Surrogate-model predictions

ML-r²SCAN+rVV10 predicts that a film of LuRh2 (100) [Fd-3m] on KF (100) [Fm-3m] (remark: this method failed a lab check: work of separation) has an interface separation energy of 1 J m-2.
ML-r²SCAN+rVV10 predicts that a film of NbRh3 (110) [Pm-3m] on CoAl2O4 (110) [Fd-3m] (remark: this method failed a lab check: work of separation) has an interface separation energy of 2.4 J m-2.
ML-r²SCAN+rVV10 gives Immm Rb2PtS2(011) on Fm-3m SrSe(100) an interface separation energy of 0.3 J m-2.
ML-r²SCAN+rVV10 predicts that F-43m AlAs(100) on I-42d ZnSnP2(100) has an interface separation energy of 1.7 J m-2.
ML-r²SCAN+rVV10 gives a film of Y2C3 (100) [I-43d] on SrCuAs (10-10) [P6_3/mmc] (remark: this method failed a lab check: work of separation) an interface separation energy of 1.4 J m-2.
ML-r²SCAN+rVV10 gives a film of ThNi2 (10-11) [P6/mmm] on Mg (0001) [P6_3/mmc] an interface separation energy of 1.9 J m-2.
ML-r²SCAN+rVV10 gives a film of PaIr3 (110) [Pm-3m] on ScAl3N4 (010) [Cm] [wurtzite (11-20)] (remark: this method failed a lab check: work of separation) an interface separation energy of 2.5 J m-2.
ML-r²SCAN+rVV10 gives I4/mmm NbPd3(112) on P-3m1 Sc2C(0001) an interface separation energy of 3.5 J m-2.
ML-r²SCAN+rVV10 gives Fm-3m TiC(100) on Pm-3m LaSn3(110) an interface separation energy of 1.4 J m-2.
ML-r²SCAN+rVV10 gives a film of ScAuSn (110) [F-43m] on BeO2H2 (001) [P2_12_12_1] an interface separation energy of 0.8 J m-2.
ML-r²SCAN+rVV10 gives a film of YSi (111) [Cmcm] on Li2S (110) [Fm-3m] (remark: this method failed a lab check: work of separation) an interface separation energy of 0.7 J m-2.
ML-r²SCAN+rVV10 gives R-3m KSmS2(10-11) on P63mc PbI2(0001) [4H polytype] an interface separation energy of 0.2 J m-2.
ML-r²SCAN+rVV10 predicts that a film of Os (10-10) [P6_3/mmc] on PtSi (100) [Pnma] has an interface separation energy of 4.1 J m-2.
ML-r²SCAN+rVV10 gives a film of RuO2 (110) [P4_2/mnm] on NiSi2 (110) [Fm-3m] an interface separation energy of 2.5 J m-2.
ML-r²SCAN+rVV10 predicts that a film of LaMg3 (110) [Fm-3m] on Ta3N5 (001) [Cmcm] (remark: this method failed a lab check: work of separation) has an interface separation energy of 2.3 J m-2.
ML-r²SCAN+rVV10 predicts that a film of PrHg (100) [Pm-3m] on CoSi2 (111) [Fm-3m] has an interface separation energy of 3.2 J m-2.